Output of a DFT surrogate for real and hypothetical materials (not calculations)

Compound & Symmetry & Theory & m$_e$* in the ab plane [m_e] \\
\hline
RbNdTa2O7 & P4/mmm & ML-r²SCAN & 0.4 \\
Cs3Y3Ge2Se11 & P4/mmm & ML-r2SCAN+rVV10 & 0.6 \\
ordered CaAgSb$_{0.5}$P$_{0.5}$ & P-6m2 & ML-r2SCAN+rVV10 & 0.20 \\
Ho2Re2O7 & I41/a & ML-r2SCAN+U & 2.0 \\